Estimates, from a fitted model

RT ML-estimated elastic constant C44 of KMoNaO4: 17 GPa

Exercise 4. Use the fact that the ML-estimated elastic stiffness constant C44 of Cu3Fe6Cr4K4O26 is 18.7 GPa.

Rb0.25Na2.75N sample notes — ML-estimated stiffness coefficient C44 should be 4.50 gigapascals.